These calculated values have been blurred a little, so none is exact

silicon, Zn at a site normally held by Si and one H atom in an interstitial position side by side
functional: approximate HSE06
binding energy for E_F pinned at the conduction band's bottom: 1.6 eV